Machine-learning estimates, not calculations

Crystal; Theory; Remark; Work of separation [J/m²]
Cr₂AlC(0001)/Nb₅Ge₃(101); ML-predicted r²SCAN+rVV10; -; 4.71
Pm-3m YMg(100) on P-4m2 InGaP2(100) [zincblende (110)]; ML-predicted r²SCAN+rVV10; this method failed a lab check: work of separation; 2.35
HfH₂(101)/CaS(100); ML-predicted r²SCAN+rVV10; this method failed a lab check: work of separation; 0.73
tetragonal MoO₂(101)/W₅Si₃(101); ML-predicted r²SCAN+rVV10; -; 3.27
R-3 Y6WO12(01-12) on Pna21 ZnSiN2(100); ML-predicted r²SCAN+rVV10; -; 1.9
LuMg(100)/InF₃(101̄4); ML-predicted r²SCAN+rVV10; this method failed a lab check: work of separation; 4.98
NbTe₄(111)/ZrMo₂(111); ML-predicted r²SCAN+rVV10; -; 3.14
P63/mmc Cd(0001) on P-6m2 GaSe(0001); ML-predicted r²SCAN+rVV10; this method failed a lab check: work of separation; 0.36
TiN(100)/BaHfN₂(001); ML-predicted r²SCAN+rVV10; this method failed a lab check: work of separation; 1.13
F-43m ZnSe(111)B on R-3m Sr2NI(0001); ML-predicted r²SCAN+rVV10; -; 0.23
Nb(110)/ZrRh₃(110); ML-predicted r²SCAN+rVV10; -; 4.99
Cu(111)/AuSn₄(110); ML-predicted r²SCAN+rVV10; -; 2.09
RbBr(110)/t-HfO₂(101); ML-predicted r²SCAN+rVV10; -; 0.45
Fm-3m CoSi2(110) on Pnma Ir2Si(010); ML-predicted r²SCAN+rVV10; -; 4.43
P42/mnm Ti2N(111) on P-3m1 SrMg2Sb2(10-11); ML-predicted r²SCAN+rVV10; this method failed a lab check: work of separation; 1.45
Zr(0001) on a rock salt-type KCl(110) substrate; ML-predicted r²SCAN+rVV10; this method failed a lab check: a work of adhesion's change between two substrates; 0.86
Zr₂Se(110)/LaPd₃(110); ML-predicted r²SCAN+rVV10; -; 3.13
I4/mcm Mo5Ge3(100) on Fm-3m CdO(100); ML-predicted r²SCAN+rVV10; this method failed a lab check: work of separation; 2.05
Ti₃AlN(100)/TiSi₂(010) (Fddd); ML-predicted r²SCAN+rVV10; -; 2.76
Fe₂O₃(0001)/AlSb(111)A; ML-predicted r²SCAN+rVV10; -; 2.03
AuSn(0001)/Sm(0001); ML-predicted r²SCAN+rVV10; -; 3.09
TiIr₃(111)/SrAg₅(0001); ML-predicted r²SCAN+rVV10; -; 3.05
Im-3m Ta(100) on Fm-3m Mg2Sn(111); ML-predicted r²SCAN+rVV10; this method failed a lab check: work of separation; 2.06
Zr₂InN(0001)/RbSmS₂(0001); ML-predicted r²SCAN+rVV10; this method failed a lab check: work of separation; 0.41
NbTe₄(110)/TiS₃(101̄); ML-predicted r²SCAN+rVV10; this method failed a lab check: work of separation; 0.28
BaSnO₃(110)/DyCl₃(010); ML-predicted r²SCAN+rVV10; -; 0.39
β-Co(111)/PtSn₂(110); ML-predicted r²SCAN+rVV10; -; 2.64
CoPt(100)/LuPO₄(100); ML-predicted r²SCAN+rVV10; this method failed a lab check: work of separation; 0.74
PdCu₃(111)/Zr(0001); ML-predicted r²SCAN+rVV10; -; 4.04
I4/m Ti4O5(001) on Pm-3m HfRu(110); ML-predicted r²SCAN+rVV10; -; 2.81
Pm-3m FeNi3(110) on P3121 Te(10-10); ML-predicted r²SCAN+rVV10; this method failed a lab check: work of separation; 2.6
CuAu(101) on a rock salt-type TiC(001) substrate; ML-predicted r²SCAN+rVV10; this method has passed no lab check, and failed one on pairs that react; 1.98